# ML estimates for real and hypothetical materials (not calculations)

ML-r²SCAN gives monoclinic PrYPt [P21/m, #11] a G of 17.4 GPa.

ML-r2SCAN+U+rVV10 predicts that triclinic Mn2Cr2InSiO9 [P1, #1] has a direction-averaged hole mass of 7.3 m₀.

ML-r2SCAN+U, with HSE06's ε∞ predicts that Ni38TeO40 [Cm] has a static ε_r of 11.9.

ML-r2SCAN with HSE06 band edges gives a Sb_Ge center in tetragonal Cu2BeGeSe4 [I-42m, #121] (remark: further charges may be stable) a (0/-) charge transition level above the VBM of 0.68 eV.

ML-r2SCAN+rVV10 gives the (11-20) face of rhombohedral BiSnTe3 [R-3, #148] a surface energy σ of 0.41 J m-2.

ML-r2SCAN with HSE06's shift gives amorphous Hf67Si23Zr10 oxide (remark: a learned potential made the glass; this method failed a lab check) a predicted E_g (Tauc) of 5.56 eV.

ML-r²SCAN gives hexagonal WMoMn2P4 [P-6m2, #187] a G of 113 GPa.

ML-r²SCAN gives tetragonal Sr4Bi2Te [I-42d, #122] a r2SCAN-calculated ε_inf of 8.8.

ML-r²SCAN predicts that tetragonal Y2ZnPtC [P4/mmm, #123] has a predicted VBM–CBM gap of 0.00 eV.

ML-RPBE gives the (110) face of tetragonal Mn2Be4Nb4Al9Zn2 [P4/mmm, #123] a RPBE ΔE_ads(*H) of -0.49 eV.

ML-r²SCAN gives the interface between NbGa3 and GaSb(110) a specific interface energy γ_i of 1.13 J m-2.

ML-r2SCAN+rVV10 predicts that amorphous Ge14Si24As18S44 (remark: a learned potential made the glass) has a ΔE_f of -0.32 eV atom⁻¹.